{"formula": "BaCa₄Y₂SF₁₄", "sg": "P1̄, No. 2", "xc": "ML-r²SCAN", "maximum phonon gap width Δω_max [cm^-1]": 8}
{"formula": "MnHfSnO₆", "sg": "P1̄, No. 2", "xc": "ML-r²SCAN+U", "maximum phonon gap width Δω_max [cm^-1]": 17}
{"formula": "MgTi4(PO4)6", "sg": "R-3", "xc": "ML-r²SCAN", "maximum phonon gap width Δω_max [cm^-1]": 275}
{"formula": "MgThWO₆", "sg": "P4₂nm, No. 102", "xc": "ML-r²SCAN", "maximum phonon gap width Δω_max [cm^-1]": 40}
{"formula": "SrY₂F₈", "sg": "C2/m, No. 12", "xc": "ML-r²SCAN", "maximum phonon gap width Δω_max [cm^-1]": 5}
{"formula": "SnAl₃Te₄", "sg": "P6₃mc, No. 186", "xc": "ML-r²SCAN+rVV10", "maximum phonon gap width Δω_max [cm^-1]": 93}
{"formula": "CrSnS₃", "sg": "P2₁/m, No. 11", "xc": "ML-r²SCAN+rVV10", "maximum phonon gap width Δω_max [cm^-1]": 4}
{"formula": "Sb₃O₄Cl", "sg": "P2/c, No. 13", "xc": "ML-r²SCAN", "maximum phonon gap width Δω_max [cm^-1]": 34}